Rough figures, taken from calculations and perturbed at random.

The value we adopt for the approximate HSE binding energy (positive if they attract) (between neutral defects) of the (v<sub>Si</sub> + Al<sub>Si</sub>) complex in 3C-SiC (F-43m, #216) (remark: Al_Si–v_Si(0) can rearrange into a lower defect; Al_Si–v_Si can rearrange into a lower defect; Al_Si(0) may not be converged; v_Si can rearrange into a lower defect) is about 0.1 eV.
Estimated binding energy (positive if they attract) (between neutral defects) for the (Zn<sub>Cu</sub> + Zn<sub>Cu</sub>) complex in cuprite Cu<sub>2</sub>O (approximate HSE): 1.1 eV.
With approximate HSE, the binding energy (positive if they attract) (between neutral defects) for the (v<sub>Sn</sub> + Na<sub>Sn</sub>) complex in tetragonal SnO is about -0.4 eV.
If you need the binding energy (positive if they attract) (between neutral defects) for the (H<sub>i</sub> + Al<sub>Zr</sub>) complex in monoclinic HfZrO<sub>4</sub> (Pc, #7, an ordered alloy), approximate HSE gives 4.89 eV.
Result for the (Cu<sub>i</sub> + B<sub>Si</sub>) complex in Si, approximate HSE level, binding energy (positive if they attract) (between neutral defects): 1.55 eV.
For the (Sn<sub>Ga</sub> + Cu<sub>Ga</sub>) complex in GaAs, we find the approximate HSE binding energy (positive if they attract) (between neutral defects) to be 1.10 eV.
Approximate HSE | the (F<sub>i</sub> + C<sub>i</sub>) complex in 4H-SiC (remark: the host may rearrange around C_i–F_i(0)) | binding energy (positive if they attract) (between neutral defects) | about 3.16 eV
The approximate HSE data give the binding energy (positive if they attract) (between neutral defects) for the (C<sub>N</sub> + B<sub>N</sub>) complex in h-BN as about 0.9 eV.
Estimated binding energy (positive if they attract) (between neutral defects) for the (v<sub>Ge</sub> + Bi<sub>Ge</sub>) complex in Ge (approximate HSE): about 1.80 eV.
Checked the approximate HSE binding energy (positive if they attract) (between neutral defects) for the (H<sub>i</sub> + B<sub>Al</sub>) complex in AlN and got 1.36 eV.
